crystal; space group; functional; remark; top zone-centre optical mode [1/cm]
MgBaGe; #2; ML-DFT (r2SCAN); without LO-TO splitting; 247